At the ML-r2SCAN+rVV10 level, germanium disulphide (GeS2) (Fdd2) shows a mean electron effective mass of 1.8 electron masses. According to ML-r2SCAN, without spin-orbit coupling, over all directions, BaMgO2 (R-3m) has a mean electron effective mass of 0.6 electron masses. At the ML-r2SCAN+rVV10 level, Br4Na2O2V (I4/mmm) shows a mean electron effective mass of 5 electron masses. At the ML-r2SCAN level, Bi16NiO48Y15 (P1) shows a mean electron effective mass of 16 electron masses. According to ML-r2SCAN, Cd2O6SbTl (P21/c) has a mean electron effective mass of 0.18 electron masses. At the ML-r2SCAN level, As4Ni4Ti3 (I-42m) shows a mean electron effective mass of 1.2 electron masses. According to ML-r2SCAN+rVV10, CaCdCl5K (C2/c) has a mean electron effective mass of 0.6 electron masses. At the ML-r2SCAN+rVV10 level, Cl14Li6PuRbV (Cc) shows a mean electron effective mass of 19 electron masses. At the ML-r2SCAN level, Na3Sr2F7 (I4/mmm) shows a mean electron effective mass of 0.6 electron masses. According to ML-r2SCAN, Al4C2SSe (Pc) has a mean electron effective mass of 0.4 electron masses. According to ML-HSE06 with spin-orbit coupling where it matters, over all directions, PbP2N4 (P-1) has a mean electron effective mass of 0.7 electron masses. At the ML-r2SCAN+rVV10 level, H3N2S2Si5 (P21) shows a mean electron effective mass of 1.4 electron masses.